Properties predicted by machine learning for possibly hypothetical materials.

N-ended Ta2N(11−21) with an Al(111) overlayer by ML-r²SCAN+rVV10 -> interfacial separation 1.4 Å
Ta2Nb14ZnRu3 in P6/mmm, No. 191 by ML-DFT-r2SCAN -> logarithmic volume derivative of the magnetic moment 7.0
BaSrSn3SbAu4 in P-4m2, No. 115 by ML-DFT-r2SCAN -> plasmonic quality factor −ε_1/ε_2 at 633 nm 0.2
Sr2Mg3Ga2 in C2/m, No. 12 by ML-DFT-r2SCAN -> absorptive part of the interband relative permittivity at 1.25 eV 25
Ba2NiTe4O10Cl2 in P-1, No. 2 by ML-r²SCAN+U -> elastic constant C12 27 GPa
GeSbO3(AsO4) in P21, No. 4 by ML-r²SCAN+rVV10 -> energy separation between the two highest valence bands 0.01 eV
SrCaSc4Ti2O12 in P-1, No. 2, evaluated at temperature T = 300 K by ML-DFT-r2SCAN -> percent of lattice heat conduction due to interband phonon tunneling 32
AgBe2BS4 in I-42m, No. 121 by ML-DFT-r2SCAN -> theoretical density 3.6 g cm⁻³